Estimated by a model fitted to DFT

Q: What does ML-r2SCAN+rVV10 give for TbZn(110) [Pm-3m] covered by LiTl(110) [Pm-3m]?
A: The work of separation is 1.84 J/m^2.

Q: What does ML-r2SCAN+rVV10 give for boron phosphide (100) [F-43m] covered by diniobium carbide (100) [Pnma] (remark: this method failed a lab check: work of separation)?
A: The work of separation is 4.35 J/m^2.

Q: What does ML-r2SCAN+rVV10 give for molybdenum(110) [Im-3m] covered by iron(110) [Im-3m]?
A: The work of separation is 5.13 J/m^2.

Q: What does ML-r2SCAN+rVV10 give for aluminum antimonide (110) [F-43m] covered by tantalum diantimonide (001) [C2/m] (remark: this method failed a lab check: work of separation)?
A: The work of separation is 1.62 J/m^2.